About these data: all values are estimated by a machine-learned model of the named method and are neither calculated nor measured. Some random noise has been added.

This section concerns a defect pair in θ-Al2O3 with one vanadium atom in an interstitial position next to a vacant O site, whose neutral-pair binding energy in estimated HSE06 is 3.3 eV.
For a single Al interstitial adjacent to As at a site normally held by O in rhombohedral LaAlO3, estimated HSE06 gives the binding energy (energy released when two neutral defects form a neutral pair) as 5.06 eV.
The association energy (energy released on pairing, with all species neutral) obtained with estimated HSE06 for zinc-blende BAs with Al occupying one B site sitting right next to a single vanadium interstitial is 0.5 eV.
Density functional theory with estimated HSE06 puts the neutral binding energy (referenced to the two isolated neutral defects, positive if pairing is favoured) for the S vacancy as a nearest neighbour of the Re_W substitutional defect in WS2 (P63/mmc) at about 1.07 eV.
We report the estimated HSE06 pair stabilization energy (energy saved by combining two neutral defects into a neutral complex) for the Na-on-Sn substitution as a nearest neighbour of the Te-on-O substitution in rutile SnO2 as 6.6 eV.
The pair stabilization energy (energy saved by combining two neutral defects into a neutral complex) for the S_i defect next to a single Te atom replacing C in SiC (F-43m), according to estimated HSE06, is 2.2 eV.
The binding energy for Br occupying one O site immediately neighbouring Mn at an interstitial site in quartz-type GeO2 (remark: all defects neutral), according to estimated HSE06, is -0.3 eV.
In estimated HSE06, the pairing energy (isolated neutral defects minus neutral pair, positive if bound) associated with Zr at an interstitial site immediately neighbouring the H_i defect in bulk 2H-WS2 is 1.18 eV.
For a single B adatom and Si at a site normally held by S side by side in monolayer WS2, we find the estimated HSE06 pair dissociation energy (energy needed to split the neutral pair into isolated neutral defects) to be 3.24 eV.
Estimated HSE06 pair stabilization energy (energy saved by combining two neutral defects into a neutral complex) for zinc-blende GaP with the Bi-on-P substitution sitting right next to the Ga vacancy: 1.3 eV.
